Neural-network predictions for possibly hypothetical materials (not first-principles results):

* Ba26LuO26N (Fm-3m): ML-r²SCAN E_f -2.70 eV atom⁻¹
* Bi2TeS2 (Immm), Bi migration by the vacancy mechanism, charge: 3, path: the easiest: ML-r²SCAN+rVV10 on a learned potential's paths migration energy 0.83 eV